Estimated by a model fitted to DFT

* P63/mmc C(0001) on C2/m CuAl(11-2): ML-r2SCAN+rVV10 ideal work of separation 0.49 J m⁻²
* film of CrB-type NiB(010) on orthorhombic ScGe(001): ML-r2SCAN+rVV10 ideal work of separation 2.38 J m⁻²